Output of a DFT surrogate for possibly hypothetical materials (not first-principles results):

[ML-r2SCAN+rVV10 with HSE06 band edges] Ta4AlC3(0001) (P63/mmc) on top of BaSiO3(001) (P212121) (remark: this method failed a lab check): EF − Ev at the interface = 5.30 eV
[ML-r2SCAN+rVV10 with HSE06 band edges] I41md TaP(101) on R-3m RbDyO2(0001) (remark: this method failed a lab check; 4f levels left out): EF − Ev at the interface = 0.72 eV
[ML-r2SCAN+rVV10 with HSE06 band edges] Li(110) (Im-3m) on top of SrZrO3(100) (Pm-3m) (remark: this method failed a lab check): EF − Ev at the interface = 4.46 eV
[ML-r2SCAN+rVV10 with HSE06 band edges] PtCoO2(0001) (R-3m) on top of MgWO4(010) (P2/c) (remark: this method failed a lab check): EF − Ev at the interface = 4.10 eV
[ML-r2SCAN+rVV10 with HSE06 band edges] Hf(10-11) (P63/mmc) on top of BN(0001) (P63/mmc) (remark: this method failed a lab check): EF − Ev at the interface = 3.64 eV
[ML-r2SCAN+rVV10 with HSE06 band edges] Fm-3m Cu(111) on Fm-3m BaS(100) (remark: this method failed a lab check): EF − Ev at the interface = 2.44 eV
[ML-r2SCAN+rVV10 with HSE06 band edges] P6/mmm TaB2(10-12) on P-31m PbSb2O6(10-11) (remark: this method failed a lab check): EF − Ev at the interface = 2.64 eV
[ML-r2SCAN+rVV10 with HSE06 band edges] Pm-3m BaMoO3(111) on Fm-3m Rb2Te(111) (remark: this method failed a lab check): EF − Ev at the interface = 2.16 eV